Estimates, from a fitted model

# ML-estimated Debye temperature [K]; ML-estimated formation enthalpy [eV/at.]; ML-estimated polycrystalline bulk modulus [gigapascals]; ML-estimated tensile modulus [GPa]; ML-estimated melting temperature [kelvins]
Pr2Ir1.7Rh0.3O7: 391, -2.3, 170, 171, 1791
KSm0.75Y0.25Te2: 183, -1.6, 29, 42.9, 1530
Co3Te4: 260, -0.19, 73, 98, 1141
Zr3CO [#63]: 416, -1.7, 180, 231, 2461
AlCr2Fe2Se8: 264, -0.64, 62, 74, 1242
CdFe3C: 401, 0.10, 160, 204, 1355
Mn2Lu: 295, -0.15, 90, 134, 1585
GdSb3: 193, -0.66, 54, 69, 1304
LaMn6Cu7: 327, -0.05, 100, 132, 1246
Mo4.54Re0.46Si3 [I4/mcm]: 509, -0.38, 250, 323, 2269
SeNiP [#62]: 360, -0.38, 100, 153, 1118
Hf2FeSi5Ni4Ru: 418, -0.70, 200, 243, 1762
Ba2Sc3(VO)2: 279, -1.4, 65, 86, 1592
BaFe3Bi3O12: 328, -1.6, 100, 126, 1383
TaBiS2: 167, -0.9, 69, 62, 1431
Mo3Ge6.5Si0.5 [Cmcm]: 512, -0.16, 170, 290, 1620
Na5Pb2O6: 333, -1.5, 64, 83, 1216
GeRu2V: 441, -0.44, 250, 303, 1969
RhTbZn [#62]: 232, -0.70, 100, 89, 1369
Zn17S15: 339, -1.1, 76, 87, 1964
TbZnSn: 287, -0.64, 67, 108, 1586
ZrSn22: 203, -0.11, 53, 60, 620
TbP2: 361, -1.2, 80, 131, 1756
Al2Hf2O7: 597, -3.6, 210, 319, 2318
LaSi12Pt4: 326, -0.49, 150, 117, 1538
Li4SiS4: 406, -1.4, 38, 51, 1204
BaRb2GeSe4: 162, -1.4, 21, 27.3, 1193
Fe2(TeO3)3: 285, -1.3, 44, 59, 1083
Zr3Br7: 193, -1.6, 26, 39.2, 1049
CaH8O2F6: 351, -2.0, 27, 28.5, 408
Re7Ti2.7V0.3: 315, -0.30, 300, 293, 2515
MnSbAsO [#129]: 217, -0.8, 39, 53, 1056